Machine-learning estimates, not calculations

| formula | theory | remark | interface separation energy [J/m²] |
|---|---|---|---|
| tetragonal WSi₂ (101)/delafossite PtCoO₂ (01-12) stack | ML-r2SCAN+rVV10 | - | 2.6 |
| tetragonal TiAl (110)/cubic GaAs (100) stack | ML-r2SCAN+rVV10 | this method failed a lab check: work of separation | 2.43 |
| orthorhombic RuB₂ (100)/tetragonal NbTe₄ (111) stack | ML-r2SCAN+rVV10 | - | 1.73 |
| hexagonal Mo₂GaC (0001)/rhombohedral Ba₃Nb₂O₈ (0001) stack | ML-r2SCAN+rVV10 | this method failed a lab check: work of separation | 0.45 |
| hexagonal MoC (10-10)/tetragonal Ni₂B (101) stack | ML-r2SCAN+rVV10 | - | 4.54 |
| I-42m Cu2HgSiTe4(001) on Fm-3m ScN(100) | ML-r2SCAN+rVV10 | - | 0.88 |
| tetragonal Ti₂N (110)/monoclinic La₂SiO₅ (100) stack | ML-r2SCAN+rVV10 | this method failed a lab check: work of separation | 1.43 |
| monoclinic NbAs₂ (20-1)/cubic V₃Sb (100) stack | ML-r2SCAN+rVV10 | - | 3.03 |
| hexagonal ZrNi₃ (0001)/NaCl-type InTe (100) stack | ML-r2SCAN+rVV10 | - | 1.9 |
| trigonal TiTe₂ (0001)/tetragonal TaRu (101) stack | ML-r2SCAN+rVV10 | - | 1.61 |
| cubic K₂O (110)/cubic CdTe (100) stack | ML-r2SCAN+rVV10 | - | 0.81 |
| Imm2 Cu2SnTe3(010) on P21/m HfS3(001) | ML-r2SCAN+rVV10 | this method failed a lab check: work of separation | 0.23 |
| MgCu2-type YNi₂ (110)/quartz-type AlAsO₄ (01-12) stack | ML-r2SCAN+rVV10 | this method failed a lab check: work of separation | 3.08 |
| P2/c ScNbO4(010) on I41/a BaWO4(101) | ML-r2SCAN+rVV10 | - | 0.79 |
| P-4m2 InGaP2(100) [zincblende (110)] on Cmc21 Sr2Nb2O7(010) | ML-r2SCAN+rVV10 | - | 0.85 |
| TaN (11-20) [P-6m2]/rhombohedral Ba₃As₂O₈ (0001) stack | ML-r2SCAN+rVV10 | this method failed a lab check: work of separation | 1.6 |
| loellingite FeAs₂ (010)/orthorhombic ZnCl₂ (110) stack | ML-r2SCAN+rVV10 | - | 0.57 |
| I-42m Cu2CdGeTe4(110) on R-3m KYS2(10-14) | ML-r2SCAN+rVV10 | - | 0.53 |
| chalcopyrite CuAlTe₂ (110)/orthorhombic Rh₂S₃ (001) stack | ML-r2SCAN+rVV10 | - | 1.2 |
| Pm-3m ZrRu(110) on Cmc21 Mg2PN3(100) | ML-r2SCAN+rVV10 | this method failed a lab check: work of separation | 1.62 |
| tetragonal Ba₂SnO₄ (001)/wurtzite CuI (10-10) stack | ML-r2SCAN+rVV10 | - | 0.58 |
| P4/mmm K2PtCl4(001) on Fm-3m RbBr(100) | ML-r2SCAN+rVV10 | - | 0.21 |
| hexagonal Re (10-11)/L12 Ni₃Si (100) stack | ML-r2SCAN+rVV10 | - | 5.95 |
| tetragonal TaRu (110)/trigonal Ti₆O (0001) stack | ML-r2SCAN+rVV10 | - | 4.9 |